These calculated values have been blurred a little, so none is exact

approximate HSE06 predicts that C on Al's site next to a vacancy of Al in α-Al2O3 in R-3c (remark: v_Al can rearrange into a lower defect) has an E_bind for C_Al⁺¹ + V_Al⁻¹ ⇌ (C_Al–V_Al)⁰ (positive if bound) of 1.97 eV.